# A fitted model's guesses for real and hypothetical materials (not first-principles results)

Calculations on LaGa [No. 47] with ML-r²SCAN yield an absorption cross section per particle volume (C$_{abs}$/V) for a small sphere immersed in water, 400 to 700 nm of 15.3 μm²/μm³. Calculations on SrAg2Mg2 [I4/mmm] with ML-r²SCAN yield an absorption cross section per particle volume (C$_{abs}$/V) for a small sphere immersed in water, 400 to 700 nm of 28.6 μm²/μm³. With ML-r²SCAN, we obtain for Y$_{6}$ZnCu$_{4}$PtRh$_{10}$ [No. 187] an absorption cross section per particle volume (C$_{abs}$/V) for a small sphere immersed in water, 400 to 700 nm of 15.0 μm²/μm³. With ML-r²SCAN, we obtain for K$_{4}$NbC [No. 15] an absorption cross section per particle volume (C$_{abs}$/V) for a small sphere immersed in water, 400 to 700 nm of 47.1 μm²/μm³.